MnH10C8O12 (space group P-1), (-121) surface, from the bulk band edges by ML-r2SCAN+U => E<sub>vac</sub> − E<sub>VBM</sub> 5.63 eV